# Neural-network predictions (not first-principles results)

Crystal; Symmetry; Method; CBM effective mass [m_0]
Ca1 O4 S1; P2_1/c; ML-r2SCAN; 0.5
LaAl3Te6; P-1; ML-r2SCAN+rVV10; 0.7
As4 Fe1 O16 Pb2 Ti1; Cm; ML-r2SCAN; 10
CaTm2Se4; Pnma; ML-r2SCAN; 0.5
Ba1 Ni1 O8 W2; I2_12_12_1; ML-r2SCAN; 5
Ga1 O6 Pb2 Y1; I4/m; ML-r2SCAN; 0.7
As2 F6 O6 Sb2 Zn3; Fmm2; ML-r2SCAN+rVV10; 1.2
Ce2 O7 Sn2; Fd-3m; ML-r2SCAN+U; 0.8